Estimated by a model fitted to DFT

surrogate r2SCAN+rVV10 gives SrTl(111)/ScSb(100) a separation work of 1.07 J m⁻².
surrogate r2SCAN+rVV10 predicts that Fm-3m Cs2GeF6(110) on Pnma GaO2H(100) has a separation work of 0.38 J m⁻².
surrogate r2SCAN+rVV10 predicts that Ir$_4$Si$_5$(001)/PdCoO$_2$(0001) has a separation work of 5.17 J m⁻².
surrogate r2SCAN+rVV10 predicts that SmRh(110)/ZrSiS(001) has a separation work of 1.74 J m⁻².
surrogate r2SCAN+rVV10 predicts that LiO(10-10)/PbCl$_2$(001) has a separation work of 0.37 J m⁻².
surrogate r2SCAN+rVV10 predicts that Pb$_3$O$_4$(100)/MgGeN$_2$(100) has a separation work of 1.62 J m⁻².
surrogate r2SCAN+rVV10 predicts that Ca$_2$AsI(0001)/InAs(111)A has a separation work of 0.55 J m⁻².
surrogate r2SCAN+rVV10 predicts that Pm-3m CoAl(110) on P4mm BaTiO3(110) (remark: this method failed a lab check: work of separation) has a separation work of 1.28 J m⁻².
surrogate r2SCAN+rVV10 predicts that Mo$_2$N(001)/Rh(111) has a separation work of 4.19 J m⁻².
surrogate r2SCAN+rVV10 predicts that the Pd(001)/SrO(110) (rock salt type) interface (remark: this method failed a lab check: a work of adhesion's change between two substrates) has an ideal work of separation (W$_{sep}$) of 1.57 J m⁻².
surrogate r2SCAN+rVV10 gives TiRu(100)/ThP(100) a separation work of 3.28 J m⁻².
surrogate r2SCAN+rVV10 gives Pm-3m LuPd(100) on I-42m Ag2BaGeS4(001) (remark: this method failed a lab check: work of separation) a separation work of 2.8 J m⁻².
surrogate r2SCAN+rVV10 gives Fm-3m ZrN(100) on P6/mmm NbAu2(10-10) a separation work of 2.68 J m⁻².
surrogate r2SCAN+rVV10 gives Zr$_5$Si$_3$(10-10)/TaRu(111) a separation work of 4.42 J m⁻².
surrogate r2SCAN+rVV10 gives Fm-3m Rb2Te(110) on I4/mcm SrS2(112) a separation work of 0.75 J m⁻².
surrogate r2SCAN+rVV10 gives SrPd$_2$(100)/hexagonal MoS$_2$(0001) (remark: this method failed a lab check: work of separation) a separation work of 1.29 J m⁻².
surrogate r2SCAN+rVV10 predicts that Fd-3m MgCu2(100) on P4132 Mo3Al2C(100) has a separation work of 3.63 J m⁻².
surrogate r2SCAN+rVV10 gives R-3c AlF3(10-14) on Pbcn AlTaO4(010) a separation work of 1.36 J m⁻².
surrogate r2SCAN+rVV10 gives LaS(100)/tetragonal BaTiO$_3$(100) (remark: this method failed a lab check: work of separation) a separation work of 2.84 J m⁻².
surrogate r2SCAN+rVV10 predicts that Ba$_3$SnO(100)/LaGaO$_3$(100) (remark: this method failed a lab check: work of separation) has a separation work of 1.41 J m⁻².
surrogate r2SCAN+rVV10 predicts that hexagonal La(0001)/RbLaSe$_2$(0001) (remark: this method failed a lab check: work of separation) has a separation work of 0.21 J m⁻².
surrogate r2SCAN+rVV10 gives AlB2-type YSi$_2$(11-20)/α-W(110) a separation work of 3.44 J m⁻².
surrogate r2SCAN+rVV10 predicts that Fm-3m Ag(100) on R-3c AlF3(10-14) (remark: this method failed a lab check: work of separation) has a separation work of 0.38 J m⁻².
surrogate r2SCAN+rVV10 predicts that Fd-3m YPt2(100) on R-3c LaAlO3(01-12) (remark: this method failed a lab check: work of separation) has a separation work of 3.27 J m⁻².